compound & functional & remark & formation energy [eV/atom] \\
\hline
a-ZnO–Al$_2$O$_3$–P$_2$O$_5$–Ga$_2$O$_3$ (67.5 mol% ZnO, 22.5 mol% Al$_2$O$_3$, 8.6 mol% P$_2$O$_5$, 1.3 mol% Ga$_2$O$_3$) & ML-r²SCAN+rVV10 & a learned potential made the glass & -2.4 \\
a-Hf$_{0.65}$Ta$_{0.35}$O$_{2.02}$N$_{0.11}$ & ML-r²SCAN+rVV10 & a learned potential made the glass & -3.4 \\